Machine-learning estimates, not calculations

Within surrogate r2SCAN+rVV10, Sc(0001) on Ga2O3(010) (β-gallia structure) (remark: this method failed a lab check: a work of adhesion's change between two substrates) is found to have a work of separation of 4.22 J/m2.

Pd3Te2(010) deposited on tetragonal YSi2(101) was studied in surrogate r2SCAN+rVV10, where its work of separation equals 2.3 J/m2.

Within surrogate r2SCAN+rVV10, Y2C(0001) deposited on Bi2Ru2O7(111) is found to have a work of separation of 5.47 J/m2.

Within surrogate r2SCAN+rVV10, P63/mmc Ti(10-11) on P21/m TaS3(10-2) is found to have a work of separation of 3.58 J/m2.